Machine-learning estimates, not calculations

With estimated HSE06, we obtain for a complex of Be replacing a Ga atom and K replacing a Ga atom in beta-Ga2O3 [C2/m] (remark: shallow levels aren't counted) an energy of the 0/-1 transition above the valence band top of 1.38 eV.
With estimated HSE06, we obtain for the Ag_Al-S_N complex in wurtzite AlN (remark: shallow levels aren't counted) a transition level above valence band (0/-1) of 1.71 eV.
Calculations on Te substituting for N immediately neighbouring the Hf_Si substitutional defect in beta-Si3N4 [P63/m] with ML-predicted HSE06 (remark: shallow levels aren't counted) yield a ε(+1/0) referenced to the valence band edge of 3.62 eV.
Calculations on B on Hf's site next to Y on Hf's site in monoclinic HfO2 with ML-HSE06 (remark: shallow levels aren't counted) yield a transition level above valence band (-2/-3) of 5.57 eV.
With surrogate HSE06, we obtain for the first-neighbour pair formed by Cu at an interstitial site and Fe occupying one Si site in low quartz (SiO2) (remark: shallow levels aren't counted) a +1/0 thermodynamic level (from VBM) of 2.66 eV.
Calculations on a complex of Fe in place of one Ge atom and interstitial Cr in quartz-type GeO2 with ML-predicted HSE06 (remark: shallow levels aren't counted) yield a +2/+1 charge-state transition energy above the VBM of 1.33 eV.
With estimated HSE06, we obtain for a P_B substitution next to a Te_As substitution in cubic BAs (remark: shallow levels aren't counted) a ε(+2/+1) above the valence band maximum of 0.33 eV.
Calculations on W on B's site next to interstitial Cr in cubic BN with ML-HSE06 (remark: shallow levels aren't counted) yield a transition level above valence band (+4/+3) of 0.88 eV.